| Compound | Symmetry | Case | Method | Remark | Result |
|---|---|---|---|---|---|
| TaCo3Ru4 | Im-3m | - | ML-r²SCAN | - | resistivity at 300 K 24.0 μΩ cm |
| orthorhombic Sr3AgIn | #69 | - | ML-r²SCAN | - | plasma frequency 2.83 eV |
| rhombohedral Ba3Sc4O9 | #166 | neutral oxygen vacancy (V(O)), O-rich chemical potentials | ML-r²SCAN | - | formation energy 6.57 eV |
| amorphous Al0.49Si0.27Ta0.24O1.34N0.356 | - | - | an ML model of a learned potential | - | density 4.28 g/cm³ |
| trigonal MgZn7O8 | #156 | silicon substitutional on magnesium (Si(Mg)) | ML-HSE | further charges may be stable | transition level above valence band (+1/0) 2.78 eV |
| trigonal LiCa2Ti3H9 | #164 | - | ML-GGA-PBEsol | - | resistivity at 300 K 45.0 μΩ cm |
| LiGe3SbS5 | Cm | temperature: 300 | ML-r²SCAN | - | mean lattice thermal conductivity with one isotope of each element at 300 K by the Boltzmann equation in r2SCAN 1.37 W/(m K) |
| trigonal Zr2Zn2C | #164 | - | ML-r²SCAN | - | predicted band gap 0.00 eV |
| monoclinic HfTe5 | #11 | (101) facet | ML-r²SCAN | - | surface energy 0.11 J/m2 |
| hexagonal CaMg2In3 | #194 | - | ML-r²SCAN | - | formation energy -0.26 eV/atom |
| orthorhombic Tb(SeO3)Cl | #62 | - | ML-HSE | - | electronic permittivity 3.02 |
| Y3B | Cmcm | (110) surface | ML-GGA-PBEsol | - | work function 3.04 eV |
| La0.5Bi0.5Al0.5Sc0.5O3/LaAl0.75In0.25O3 heterojunction, strained to BaTiO3 (001) | - | - | an ML model of a dielectric-dependent hybrid + SOC | this method failed a lab check | hole barrier from the first layer into the second 0.61 eV |
| Zn3Be12GeSe16 | I-43m | - | ML-GW (G0W0 from r2SCAN) | - | predicted band gap 2.28 eV |
| Ir(111) in contact with LiTaO3(11−20) | - | - | ML-r2SCAN+rVV10 with HSE06 band edges | - | electron barrier 1.97 eV |
| tetragonal LaMgSn2 | #121 | - | ML-r²SCAN | without LO-TO splitting | highest zone-center phonon 214 cm-1 |
| Ti2Pd3/Ge(110) | - | - | ML-r2SCAN with HSE06 band edges | this method failed a lab check | electron barrier 0.55 eV |
| orthorhombic Sr2CaO3 | #71 | - | ML-PBEsol+U | - | static dielectric constant 20.1 |
| BaSrY2S5 | Pmc21 | - | ML-r2SCANh | without LO-TO splitting | highest zone-center phonon 344 cm-1 |
| Zr3Au/InGaP2(001) | - | - | ML-r2SCAN with HSE06 band edges | this method failed a lab check | electron barrier 0.66 eV |
| tetragonal BaCa3Y2Pu2O12 | #129 | - | ML-r²SCAN | - | formation energy -3.32 eV/atom |
| tetragonal Ba7PtSn8O24 | #99 | - | ML-r²SCAN | - | shear modulus 95 GPa |
| Ca3TaNb2Bi3O18 | Pm | - | ML-HSE06 with spin-orbit coupling where it matters, over all directions | - | electron effective mass 0.59 m_e |
| triclinic Ca4In3GaSnP8 | #2 | - | ML-r²SCAN | - | bulk modulus 56 GPa |
| monoclinic Zn2In6TeAs6S | #8 | indium on the zinc site (In(Zn)), optimal growth conditions for forming the defect | ML-r2SCAN+rVV10 with HSE06 band edges | further charges may be stable | formation energy with Fermi level in mid gap -0.27 eV |
| rhombohedral GaCu6Sn | #146 | - | ML-r²SCAN | - | predicted band gap 0.00 eV |
| orthorhombic Mn3VO6 | #36 | - | ML-r2SCAN, with HSE06's ε∞ | - | static dielectric constant 14.2 |
| orthorhombic Ba3Si2GeP6 | #31 | - | ML-r2SCAN+rVV10 | - | static dielectric constant 15.1 |
| amorphous (SiO2)0.68(TiO2)0.32 | - | - | ML-r2SCAN+rVV10 | a learned potential made the glass | density 2.56 g/cm³ |
| amorphous Ga17Ge8S75 (at.%) | - | - | ML-r2SCAN+D3 | a learned potential made the glass | predicted gap without tail states 1.83 eV |
| orthorhombic AgScSnSeS2 | #63 | - | ML-r²SCAN | - | bulk modulus 45.1 GPa |
| PtGe2 on AlGaN2(10-10) | - | - | ML-r²SCAN | - | interface energy 1.62 J/m² |